According to ML-r²SCAN+rVV10 with HSE06 band edges, the Cr(110)/Ca-terminated orthorhombic perovskite-type CaZrO3(010) interface has an electron barrier height of 1.34 eV.
According to ML-r²SCAN+rVV10 with HSE06 band edges, the Ir(001)/orthorhombic perovskite-type CaTiO3(100) interface has an electron barrier height of 0.52 eV.
According to ML-r²SCAN+rVV10 with HSE06 band edges, the Pd(001)/rock salt-type LiCl(110) interface has an electron barrier height of 4.14 eV.
According to ML-r²SCAN+rVV10 with HSE06 band edges, the Au(001)/Ca-terminated orthorhombic perovskite-type CaSnO3(010) interface has an electron barrier height of 1.45 eV.
At the ML-r²SCAN+rVV10 with HSE06 band edges level, Cu(111) on Sn-ended CaSnO3(010) (orthorhombic perovskite structure) shows an electron barrier height of 1.44 eV.
At the ML-r²SCAN+rVV10 with HSE06 band edges level, CuZn(110) on BaF2(110) (fluorite structure) shows an electron barrier height of 3.69 eV.
According to ML-r²SCAN+rVV10 with HSE06 band edges, Bi(0001) on ScPO4(100) (zircon structure) has an electron barrier height of 1.91 eV.
According to ML-r²SCAN+rVV10 with HSE06 band edges, the Be(0001)/paratellurite-type TeO2(100) interface has an electron barrier height of 2.00 eV.